Machine-learning estimates, not calculations

An interstitial H atom with the Li_i defect as its nearest neighbour in silicon was studied in surrogate HSE06, where its defect-pair binding energy for H_i(-1) + Li_i(+1) → H_i–Li_i(0) equals 1.09 eV.